Machine-learning estimates, not calculations

hexagonal BaAg<sub>5</sub> (10-10)/tetragonal MgF<sub>2</sub> (110) was studied in ML-r²SCAN+rVV10 (remark: this method failed a lab check: work of separation), where its work per unit area to separate the interface into two free surfaces equals 0.61 J m⁻².
cubic La (110)/D03 LaMg<sub>3</sub> (110) was studied in ML-r²SCAN+rVV10, where its work per unit area to separate the interface into two free surfaces equals 1.67 J m⁻².
Within ML-r²SCAN+rVV10, ZrO2-ended BaZrO<sub>3</sub> (001) covered by Sr (111) (remark: this method failed a lab check: a work of adhesion's change between two substrates) is found to have a reversible work per unit area to separate the interface into two free surfaces of 1.18 J m⁻².
hexagonal K<sub>3</sub>Sb (0001)/hexagonal AlN (0001)A was studied in ML-r²SCAN+rVV10, where its work per unit area to separate the interface into two free surfaces equals 1.1 J m⁻².
Within ML-r²SCAN+rVV10, Fm-3m Ir2P(110) on P4/nmm ZrS(001) is found to have a work per unit area to separate the interface into two free surfaces of 1.77 J m⁻².
Within ML-r²SCAN+rVV10, tetragonal TaAs (001)/rock-salt TmN (100) (remark: this method failed a lab check: work of separation) is found to have a work per unit area to separate the interface into two free surfaces of 4.6 J m⁻².
Within ML-r²SCAN+rVV10, hexagonal Pt<sub>2</sub>Si<sub>3</sub> (0001)/monoclinic Ni<sub>3</sub>Sn<sub>4</sub> (20-1) is found to have a work per unit area to separate the interface into two free surfaces of 2.37 J m⁻².
monoclinic TaSb<sub>2</sub> (10-1)/rhombohedral CaMgC<sub>2</sub>O<sub>6</sub> (10-11) was studied in ML-r²SCAN+rVV10 (remark: this method failed a lab check: work of separation), where its work per unit area to separate the interface into two free surfaces equals 0.29 J m⁻².
Within ML-r²SCAN+rVV10, rutile-type GeO<sub>2</sub> (100) covered by Sr (001) (remark: this method failed a lab check: a work of adhesion's change between two substrates) is found to have a reversible work per unit area to separate the interface into two free surfaces of 2.41 J m⁻².
Within ML-r²SCAN+rVV10, tetragonal TiAl (001)/fcc Pb (111) is found to have a work per unit area to separate the interface into two free surfaces of 2.61 J m⁻².
Within ML-r²SCAN+rVV10, A15 Nb<sub>3</sub>Au (111)/tetragonal TiGa<sub>3</sub> (112) is found to have a work per unit area to separate the interface into two free surfaces of 3.37 J m⁻².
cubic Ir (111)/rhombohedral IrF<sub>3</sub> (0001) was studied in ML-r²SCAN+rVV10 (remark: this method failed a lab check: work of separation), where its work per unit area to separate the interface into two free surfaces equals 2.06 J m⁻².